Surrogate-model predictions

* HfC(100)/YOF(0001) interface: estimated r²SCAN+rVV10 (remark: this method failed a lab check: work of separation) work per unit area to separate the interface into two free surfaces 0.92 J m-2
* Fm-3m LaMg3(100) on I4/m Ti5Te4(110): estimated r²SCAN+rVV10 work per unit area to separate the interface into two free surfaces 1.17 J m-2